Approximate values: calculated results with some random noise added.

With the approximate PBE0 functional, the (+1/0) defect level above the top of the valence band for a hydrogen–titanium defect pair (H_{i}–Ti_{Hf}) in hafnium dioxide (HfO2) (Pca2_1) works out to about 3.84 eV.
With the approximate r2SCAN with HSE06 band edges functional, the n-type Schottky barrier for CaSi2 on AlGaN2(0001) (remark: this method failed its lab check) works out to about 1.85 eV.
Result for a film of crystalline Ta3Ni on amorphous HfO2, interfacial oxygen 7 nm⁻² (remark: a learned potential made the glass), approximate DFT (r2SCAN) level, W_sep (unrelaxed): about 3.23 J/m2.
With approximate DFT (r2SCAN), the minimum energy found with respect to the nearest pair for charge -1 and defect–defect distance 4.47 Å for Al on Ga's site next to Be on Ga's site in beta-Ga2O3 (C2/m) is -0.05 eV.
Within approximate r2SCAN+rVV10 with HSE06 band edges, the Ec(MoSTe) - Ec(Mo0.75W0.25S2) for a bilayer with MoSTe on top of Mo0.75W0.25S2 comes to about 1.46 eV.
Our approximate r2SCAN (VASP, relaxed) estimate of the segregation energy with respect to a bulk site for a-Ni0.50Ge0.50/Ge interface model 3 with Sb_Ge in plane 4 (site 1, 4 Ge in the first shell) is -0.2 eV.
Approximate r2SCAN+rVV10 | CdTe (100) covered by Y2SiO5 (10-1) | work per unit area to separate the interface into two free surfaces | 0.8 J/m2
Within the approximate hybrid DFT (HSE06) approximation, the (0/-1) defect level below the bottom of the conduction band for C on S's site next to Re on Mo's site in 2H-MoS2 (P63/mmc) takes the value about 0.84 eV.
In approximate DFT (r2SCAN), the vacancy formation energy E_f associated with diffusion of copper-site manganese via copper vacancies in copper (Cu) (Fm-3m, fcc) is 1.02 eV.
We report the approximate r2SCAN with HSE06 band edges n-type Schottky barrier for LaIr2 deposited on BeTe (110) (remark: this method failed its lab check) as about 1.86 eV.
Property: n-type Schottky barrier; system: RhIn on GaP(001) (remark: this method failed its lab check); approximate r2SCAN with HSE06 band edges value: 1.73 eV.
Property: shift in the Schottky barrier for electrons; system: B replacing Ge in atomic layer 1 at an amorphous Ti0.50(Si,Ge)0.50 contact to Si0.5Ge0.5 (wide sample 9, site 5, coordinated by 4 Ti and 2 Ge); approximate r2SCAN (VASP, relaxed, force limit: 0.01, k points: 3) value: 0.21 eV.
The Ec(Al0.6875Ga0.3125As0.5625P0.4375) - Ec(GaAs) that approximate HSE06 + spin-orbit coupling assigns to GaAs/Al0.6875Ga0.3125As0.5625P0.4375 on GaAs(001) is about 0.19 eV.
